Every entry in this file is a machine-learned estimate of what the listed functional would return, not a calculated or measured result. Some random noise has been added.

For the segregation energy for boron at a site normally held by Si at the plane of contact between Cu3Se2 and silicon (110) (remark: an idealized interface), the surrogate DFT-r2SCAN value is -0.27 eV.
As for zinc occupying one Ge site at the boundary between germanium (100) and a film of VNi2 (remark: an idealized interface), the segregation energy (final minus initial energy as the dopant leaves the semiconductor interior for the best interface site) with surrogate DFT-r2SCAN comes out at -1.97 eV.
[surrogate DFT-HSE06] The E_bind (neutral pair from neutral constituents, positive means attraction) for a defect pair of Sn at a substitutional site and Ag at a substitutional site (SnSi–AgSi) in Si is 0.2 eV.
In surrogate DFT-HSE06, the pair binding energy (energy of the isolated neutral defects minus that of the neutral pair) associated with ruthenium substituting for Mo next to substitutional silicon on the S site in molybdenum disulfide monolayer is 1.5 eV.
The surrogate DFT-r2SCAN result for the dopant segregation energy (best interface site relative to the semiconductor interior, negative if the interface is preferred) of an interface between YGa2 (relaxed from COD 1523117) and silicon (100) containing a single aluminum interstitial (remark: an idealized interface) is -1.9 eV.
The short answer is that the surrogate DFT-HSE06 binding energy of the complex (isolated defects minus complex) for neutral pair from neutral constituents for substitutional In on the Zr site next to Ni at an interstitial site (In_Zr–Niᵢ) in baddeleyite (zirconium oxide) is about 4.5 eV.
